compound & space group & system & theory & VBM depth below vacuum [eV] \\
\hline
(101) Ag$_2$CoGeS$_4$ surface & #121 & from the bulk band edges & ML-HSE06 & 6.5 \\
(11$\bar{2}$6) MgCdS$_2$ surface & #160 & from the bulk band edges & ML-HSE06 & 6.7 \\
dialuminium titanium pentaoxide (Al$_2$TiO$_5$) & #36 & (010) facet, from the bulk band edges & ML-r2SCAN & 8.5 \\
magnesium pyrovanadate (Mg$_2$V$_2$O$_7$) & #2 & (001) facet, from the bulk band edges & ML-HSE06 & 8.5 \\
B22P3S4 & Pmmm & (010) surface, from the bulk band edges & ML-HSE06 & 6.6 \\
(120) Na$_5$WSbSe$_8$ surface & #43 & from the bulk band edges & ML-HSE06 & 5.7 \\
(0001) Sr$_6$Sb$_2$Br$_3$F$_3$ surface & #163 & from the bulk band edges & ML-HSE06 & 4.4 \\
(010) Ca$_4$FeScO$_8$ surface & #65 & from the bulk band edges & ML-HSE06 & 5.3 \\
SrCo3(P2O7)2 & P21/c & (10-1) surface, from the bulk band edges & ML-r²SCAN+U & 6.9 \\
(100) CdZnSi$_2$As$_4$ surface & #121 & from the bulk band edges & ML-r2SCAN & 4.9 \\
Mg4Cd2SeS5 & P3m1 & (01-12) surface, from the bulk band edges & ML-r2SCAN & 6.0 \\
(0001) CsK(NO$_3$)$_2$ surface & #166 & from the bulk band edges & ML-HSE06 & 6.2 \\
(110) NaCaTlCl$_4$ surface & #62 & from the bulk band edges & ML-HSE06 & 7.4 \\
(102) Lu$_7$YO$_{12}$ surface & #24 & from the bulk band edges & ML-HSE06 & 6.3 \\
(100) K$_3$H$_5$P$_4$O$_{14}$ surface & #15 & from the bulk band edges & ML-HSE06 & 8.0 \\
(110) Ba$_2$ReF$_8$ surface & #12 & from the bulk band edges & ML-r2SCAN & 4.9 \\